Machine-learning estimates, not calculations

ML-estimated r2SCAN+rVV10 predicts that MgCu2-type YNi2(100) with a tetragonal Zr3Te(100) overlayer has a work of separation W_sep of 3 J/m².

ML-estimated r2SCAN+rVV10 predicts that Sr(111) on top of Pd2Si(0001) (Fe2P type) (remark: this method has passed no lab check, and failed one on pairs that react) has a work of separation W_sep of 2.1 J/m².

ML-estimated r2SCAN+rVV10 gives trigonal Ag2BaS2(10-11) with a rhombohedral KDyS2(10-14) overlayer a work of separation W_sep of 0.7 J/m².

ML-estimated r2SCAN+rVV10 gives Co(0001) on top of TaN(10−11) (ε-TaN structure) (remark: this method has passed no lab check, and failed one on pairs that react) a work of separation W_sep of 3.5 J/m².

ML-estimated r2SCAN+rVV10 predicts that body-centered cubic Na(100) with a cubic LuPd(100) overlayer has a work of separation W_sep of 1.4 J/m².

ML-estimated r2SCAN+rVV10 gives P63/mmc Nd(0001) on Pmmn Cu3Sn(001) a work of separation W_sep of 2.3 J/m².

ML-estimated r2SCAN+rVV10 gives orthorhombic perovskite LaCrO3(001) with a hexagonal WC(11-20) overlayer (remark: this method failed a lab check: work of separation) a work of separation W_sep of 2.1 J/m².

ML-estimated r2SCAN+rVV10 gives tetragonal NbRu(111) with a trigonal Ni2In3(10-10) overlayer a work of separation W_sep of 3.6 J/m².

ML-estimated r2SCAN+rVV10 gives Cmcm ZrGe2(010) on Fm-3m TiC(100) a work of separation W_sep of 2.4 J/m².

ML-estimated r2SCAN+rVV10 gives hexagonal Si3N4(10-10) with a NaCl-type ThP(100) overlayer (remark: this method failed a lab check: work of separation) a work of separation W_sep of 2 J/m².

ML-estimated r2SCAN+rVV10 gives cubic SrTiO3(110) with a cubic HoTe(100) overlayer (remark: this method failed a lab check: work of separation) a work of separation W_sep of 1.1 J/m².

ML-estimated r2SCAN+rVV10 predicts that tetragonal FePd(101) with a cubic ZrMo2(110) overlayer has a work of separation W_sep of 4 J/m².

ML-estimated r2SCAN+rVV10 gives Tl(0001) on ZrSi(111) (FeB structure) (remark: this method has passed no lab check, and failed one on pairs that react) a work of separation W_sep of 1.4 J/m².

ML-estimated r2SCAN+rVV10 gives B1 CdO(100) with a tetragonal CuAl2(110) overlayer (remark: this method failed a lab check: work of separation) a work of separation W_sep of 1.8 J/m².

ML-estimated r2SCAN+rVV10 predicts that cubic InP(110) with a cubic CsBr(100) overlayer has a work of separation W_sep of 0.4 J/m².

ML-estimated r2SCAN+rVV10 predicts that Pm-3m RuAl(100) on I4/mmm ZrH2(101) has a work of separation W_sep of 4.6 J/m².